# Predictions of a model fitted to DFT for known or invented materials

When orthorhombic VGaO3 (space group Cmcm) is calculated with ML-r2SCAN+U, the electron effective mass is 2.8 m_0.
When trigonal K2OsBr6 (space group P-31m) is calculated with ML-r2SCAN+rVV10, the electron effective mass is 9.2 m_0.
When the neutral Nb vacancy in tetragonal Nb4Cu3Hg2 (space group I4/mmm) (Nb-rich growth conditions) is calculated with ML-r2SCAN+rVV10, the E_form is 2.06 eV.
When a La-for-Sr substitution in double perovskite Sr2InNbO6 (space group P21/c) is calculated with ML-HSE06 (remark: further charges may be stable), the (+/0) CTL above the VBM is 4.51 eV.
We ran ML-r2SCAN+rVV10 on a HfSiS contact to 1L-PtSe2 and found that its ideal work of separation (unrelaxed) is 0.30 J/m^2.
When monoclinic La2MgGeO6 (space group P21/c) (temperature: 300) is calculated with ML-r2SCAN, the isotopically pure average lattice thermal conductivity at 300 K (r2SCAN, BTE) is 4.7 W/(m·K).
We ran ML-r2SCAN with HSE06's shift on melt-quenched amorphous TeGeOx (Te:Ge = 85:15) (remark: a learned potential made the glass; this method failed a lab check) and found that its estimated Eg (Tauc) is 3.65 eV.
We ran ML-r2SCAN+rVV10 with HSE06 band edges on an I-for-Te substitution in triclinic K5Al10Cu5Te12S8 (space group P1) (remark: further charges may be stable) and found that its acceptor ionization energy (0/-) is 2.09 eV.
When bcc molybdenum(110) on top of wurtzite-derived Mg2PN3(100) is calculated with ML-r2SCAN+rVV10 (remark: this method failed a lab check), the interface separation energy is 1.63 J/m^2.
We ran ML-r2SCAN+rVV10 on hexagonal HgMoAs2(10-12) (space group P63/mmc) and found that its workfunction is 4.71 eV.
We ran ML-r2SCAN on the Ca–Ge antisite pair in triclinic CaGeO3 (space group P-1) (charge: 0) and found that its ΔE for site exchange of a nearby atom pair is 3.59 eV.
We ran ML-r2SCAN+U on rhombohedral CsCa2Mg4V2FeO10 (space group R3c) and found that its effective mass of a hole (m*h) is 7.9 m_0.
When the (10-1) surface of BiNbPbO6 (space group P21) is calculated with ML-r2SCAN, the surface energy σ is 0.71 J/m^2.
When amorphous B24Sb22Se54 is calculated with ML-r2SCAN (remark: a learned potential made the glass), the static relative permittivity is 14.0.
When hexagonal MnHf2B6(0001) (space group P6/mmm) is calculated with ML-RPBE, the H adsorption energy (RPBE) is -0.51 eV.
When the La0.5Y0.5ScO3/calcium hafnate interface on a (001) NaTaO3 substrate is calculated with an ML model of a dielectric-dependent hybrid + spin-orbit coupling (remark: this method failed a lab check), the ΔEv (La0.5Y0.5ScO3 relative to CaHfO3) is 0.50 eV.
When In0.25Ga0.75As0.75Sb0.25/Hg0.3125Cd0.5Mg0.1875S0.875Se0.125 on InP(001) is calculated with ML-HSE06 + spin-orbit coupling (remark: this method failed a lab check), the ΔEc (Hg0.3125Cd0.5Mg0.1875S0.875Se0.125 relative to In0.25Ga0.75As0.75Sb0.25) is -0.25 eV.
When an indium(001) contact to 1L-GeS is calculated with ML-r2SCAN+rVV10, the ideal work of separation (unrelaxed) is 0.46 J/m^2.
When monoclinic Cs3K9Te8Se3S(001) (space group P21/m) is calculated with ML-r2SCAN+rVV10, the surface energy σ is 0.26 J/m^2.
When a C-for-As substitution in triclinic Ra4CaSb3AsO5 (space group P-1) is calculated with ML-r2SCAN+rVV10 with HSE06 band edges (remark: further charges may be stable), the (+/0) CTL above the VBM is 0.19 eV.
We ran ML-r2SCAN+rVV10 on rhombohedral In4HfSe2S6 (space group R3m) and found that its effective mass of a hole (m*h) is 1.30 m_0.
When β-Al0.25In0.5Ga1.25O3/β-AlIn0.5Ga0.5O3 on β-Al1.25In0.25Ga0.5O3(010) is calculated with an ML model of a dielectric-dependent hybrid + spin-orbit coupling (remark: this method failed a lab check), the ΔEv (β-Al0.25In0.5Ga1.25O3 relative to β-AlIn0.5Ga0.5O3) is 0.20 eV.
We ran ML-r2SCAN on tetragonal La2YBe3InSi2 (space group P4mm) and found that its B0 is 74 GPa.
When a neutral Zn vacancy in Zr3AlZn6Fe3 (space group Cmcm) (Zn-rich) is calculated with ML-r2SCAN, the E_form is 1.35 eV.